# Approximate values from a learned model (not simulated directly)

W3P (P4/nmm, No. 129) by ML-r2SCAN => predicted band gap 0.00 eV
RuB2/α-Ga2O3 (0001) Schottky contact by ML-r²SCAN with HSE06 band edges (remark: this method failed a lab check) => electron barrier height 0.52 eV
Dy2CrO6 (C2/c, No. 15) by ML-r2SCAN => G-modulus 46.3 GPa
KNbO3–KTa0.5Nb0.5O3 heterointerface (substrate: PbSnO3(001)) by an ML model of a dielectric-dependent hybrid+SOC (remark: this method failed a lab check) => band offset CBM(KTa0.5Nb0.5O3) − CBM(KNbO3) 0.25 eV
3C-SiC channel with an amorphous Sc0.8Nd0.2O1.29N0.14 dielectric by ML-r²SCAN with hybrid band edges (remark: a learned potential made the glass; this method failed a lab check; 4f levels left out) => conduction band offset (barrier for electrons) 2.33 eV
Pm-3m KNiF3(100) on R-3m MgAl2Se4(0001), fit 2 by ML-r²SCAN+rVV10 with HSE06 band edges => band offset VBM(KNiF3) − VBM(MgAl2Se4) -2.28 eV
SrCa2LaPt (P4/mmm), Ca and Sr on each other's sites, charge: 0 by ML-r2SCAN => formation energy of a pair of neighbouring anti-site defects 0.19 eV
Cs2Rb4Mg2CdSi3Te12 (P-1, No. 2) by ML-r2SCAN => high-frequency dielectric constant ε_∞ (r2SCAN) 4.80
amorphous Ge37Sb7Te56 by ML-r²SCAN+D3 (remark: a learned potential made the glass) => form. energy 0.04 eV atom⁻¹
LiVF5 (C2/c, No. 15) by ML-r²SCAN+U => m_h* 14.9 m0
trigonal SiO2 (10-10) covered by Sr2Nb2O7 (010) by ML-r²SCAN+rVV10 with HSE06 band edges => band offset VBM(Sr2Nb2O7) − VBM(SiO2) 0.26 eV
MgIn on 6H-SiC(000-1) by ML-r2SCAN => energy per unit interface area 1.46 J m⁻²